Estimated by a model fitted to DFT

Formula	Symmetry	Case	Theory	Remark	Result
α-Al2O3	-	lanthanum in place of one aluminum atom next to an extra, interstitial manganese atom	estimated HSE06	shallow levels aren't counted	transition level below conduction band (+1/0) 2.67 eV
cubic BN	-	C on B's site next to Hf on B's site	ML-estimated HSE06	shallow levels aren't counted	charge transition level (+2/0) below the conduction band minimum 1.99 eV
2H-MoS2	P63/mmc	complex of one K atom in an interstitial position and a vacant Mo site at nearest-neighbour separation	estimated HSE06	shallow levels aren't counted	transition level below conduction band (0/-1) 1.1 eV
monoclinic Ga2O3	-	As_Ga substitutional defect in the first coordination shell of substitutional Y on the Ga site	ML-estimated HSE06	shallow levels aren't counted	depth of the +2/0 level below the CBM 1.3 eV
diamond cubic Si	Fd-3m	interstitial Mn next to interstitial Ni	ML-predicted HSE06	shallow levels aren't counted	distance of the +1/0 level below the conduction band 0.2 eV
quartz (SiO2)	P3221	potassium interstitial beside an extra, interstitial carbon atom	estimated HSE06	shallow levels aren't counted	transition level below conduction band (+2/+1) 5.48 eV
o-HfO2	Pca21	Ti_Hf-Co_i pair	ML-predicted HSE06	shallow levels aren't counted	transition level below conduction band (+2/+1) 3.27 eV